ML estimates for materials that may not exist

Crystal & Space group & Case & Functional & Energy to exchange two nearby atoms [eV] \\
\hline
BiYO3 & Pnma & Bi and Y on each other's sites, charge: 0 & ML-r²SCAN & 0.97 \\
Sc$_{5}$AsTe$_{4}$ & I4/m, no. 87 & As–Sc antisite pair, charge: 0 & ML-r²SCAN & 5.39 \\
Al$_{2}$ZnPtO$_{6}$ & P2$_{1}$/c, no. 14 & Pt–Zn antisite pair, charge: 0 & ML-r²SCAN & 1.76 \\
Mn$_{3}$Ag$_{3}$P$_{2}$Se$_{10}$ & C2/m, no. 12 & Mn–Se antisite pair, charge: 0 & ML-r2SCAN+rVV10 & 2.20 \\
Os2Al2Si & I4/mmm & Os and Si on each other's sites, charge: 0 & ML-r²SCAN & 3.67 \\
CoTi$_{2}$O$_{2}$(PO$_{4}$)$_{2}$ & P2$_{1}$/c, no. 14 & Co–Ti antisite pair, charge: 0 & ML-r2SCAN+U & 1.71 \\
Sr$_{2}$TiO$_{4}$ & I4/mmm, no. 139 & Ti–Sr antisite pair, charge: 0 & ML-r²SCAN & 5.48 \\
Zr2CrRh5B2 & P4/mbm & Cr and Zr on each other's sites, charge: 0 & ML-r²SCAN & 1.17 \\
Ni$_{6}$CdZnB$_{4}$ & C2/m, no. 12 & B–Ni antisite pair, charge: 0 & ML-r²SCAN & 2.05 \\
FeZnP2 & P63/mmc & Fe and P on each other's sites, charge: 0 & ML-r²SCAN & 2.45 \\
InAlO$_{3}$ & C2/m, no. 12 & Al–In antisite pair, charge: 0 & ML-r²SCAN & 0.56 \\
Cu2HgSiTe4 & I-42m & Cu and Hg on each other's sites, charge: 0 & ML-r2SCAN+rVV10 & 0.26 \\
Sr$_{3}$Sc(CO$_{3}$)Br$_{7}$ & Cmcm, no. 63 & Sr–Sc antisite pair, charge: 0 & ML-r²SCAN & 1.95 \\
Al$_{2}$TiTe$_{5}$ & P3m1, no. 156 & Al–Ti antisite pair, charge: 0 & ML-r2SCAN+rVV10 & 0.64 \\
Y$_{3}$Co$_{8}$ & Im$\bar{3}$m, no. 229 & Co–Y antisite pair, charge: 0 & ML-r²SCAN & 2.18 \\
CoNi$_{7}$As$_{8}$ & P$\bar{1}$, no. 2 & Co–Ni antisite pair, charge: 0 & ML-r²SCAN & 0.19 \\